Approximate values: calculated results with some random noise added.

If approximate HSE06 is used for a complex of a carbon substitutional on aluminum and a carbon substitutional on oxygen in alpha-Al2O3 (R-3c) (remark: a level of C_Al–C_O may be missing), the resulting transition level below conduction band (+3/0) is 5.16 eV.
We report the approximate r2SCAN upper bound on the migration barrier (in all three dimensions) for interstitial vanadium diffusion in β-Ga2O3 (C2/m, triply positive, unpaired electrons: 2) (remark: In r2SCAN a form with the displaced host atom further from the guest, or the host further rearranged, lies up to 0.2 eV below the lowest compact form) as about 1.84 eV.
The approximate r2SCAN (Ansatz, on a learned potential's structure, mesh ang: 32) segregation energy per defect for a Σ17(410) grain boundary in Cu with S in hole 1 and O for its roomy atom is about -0.47 eV.
The conduction offset (film less substrate) obtained with approximate r2SCAN+rVV10 with HSE06 band edges for the Ba2ZnSb2(110) (Ibam)/SrF2(111) (Fm-3m) interface is about -1.77 eV.
System: RuAl2(111) (Fddd)/CaP(10-10) (P-62m); functional: approximate r2SCAN+rVV10; work of separation: about 1.97 J/m².
The top of the highest hop in which the guest moves for cobalt-vacancy-assisted migration of cobalt-site manganese in hcp Co (P6_3/mmc), according to approximate r2SCAN, is about 0.47 eV.
Within the approximate r2SCAN approximation, the migration barrier (in all three dimensions) for H_i diffusion in Cu takes the value 0.69 eV.
As for Cu3Ru in contact with ZrO2 (remark: a learned potential made the glass), the unrelaxed work of separation with approximate r2SCAN comes out at 0.9 J/m².
With the approximate HSE06 + spin-orbit coupling functional, the electron barrier from the first layer into the second for the junction between InP0.25Sb0.75 and In0.875Al0.125Sb, (001) orientation, at the in-plane lattice constant of In0.875Al0.125Sb (remark: a layer has next to no gap) works out to 0.2 eV.
For a substitutional S impurity (Ge or Si site) at the Si0.5Ge0.5-on-Si(111) interface (1.95×10¹⁴ per cm²) (remark: the alloy is an ordered stand-in), we find the approximate HSE06 partition energy (inside Si0.5Ge0.5 less inside Si) to be 0.0 eV.
When Pd2Si(10-10) (P-62m)/TiSi(001) (Pnma) is treated with approximate r2SCAN+rVV10, the work of separation is 4.1 J/m².
For a complex of boron on the nitrogen site and a nitrogen vacancy in hexagonal BN (remark: B_N–v_N(-2) has rearranged away from the named sites), we find the approximate HSE06 binding energy (positive if they attract) (Fermi level at the conduction band's bottom) to be 0.25 eV.
Checked the approximate r2SCAN transition level above valence band (-1/-2) for a complex of an oxygen vacancy and an oxygen vacancy in A-La2O3 and got 4.12 eV.
